These calculated values have been blurred a little, so none is exact

When silicon substituting for hafnium paired with a vacant hafnium site in o-hafnium dioxide (space group Pca21) is calculated with approximate HSE06 (remark: the host may rearrange around Si_Hf–v_Hf(-2); Si_Hf–v_Hf(-4) may not be converged), the E(2−/4−) - E_VBM is 1.38 eV.

When Ga on Si's site next to N on O's site in alpha-quartz SiO2 (space group P3221) is calculated with approximate HSE06, the E(−/2−) - E_VBM is 5.27 eV.

When B on Ge's site next to a vacancy of Si in zinc-blende SiGe (space group F-43m) (an ordered alloy) is calculated with approximate HSE06, the E(+/0) - E_VBM is 0.19 eV.

When a carbon interstitial paired with the hydrogen interstitial in diamond (carbon) is calculated with approximate HSE06, the E(+/0) - E_VBM is 0.99 eV.

When the fluorine interstitial paired with the hydrogen interstitial in cubic indium sesquioxide is calculated with approximate HSE06, the E(+/0) - E_VBM is -0.2 eV.

When C on N's site next to a vacancy of N in wurtzite AlN (space group P63mc) is calculated with approximate HSE06, the E(−/2−) - E_VBM is 4.95 eV.

We ran approximate HSE06 on magnesium substituting for aluminum paired with a vacant oxygen site in rhombohedral lanthanum aluminum oxide and found that its E(2+/+) - E_VBM is 0.68 eV.

We ran approximate HSE06 on fluorine substituting for oxygen paired with fluorine substituting for oxygen in bromellite (beryllia) and found that its E(2+/0) - E_VBM is 6.77 eV.